Surrogate-model predictions

{"formula": "4H-SiC", "sg": "P63mc", "case": "Br substituting for Si adjacent to F occupying one C site", "xc": "ML-predicted HSE06", "association energy for Br_Si(+1) + F_C(+3) → Br_Si–F_C(+4) [eV]": 0.44}